# Surrogate-model predictions (not calculations)

ML-r²SCAN run on NbTi4Ga5 (P4/mmm) finished: plasma frequency = 4.4 eV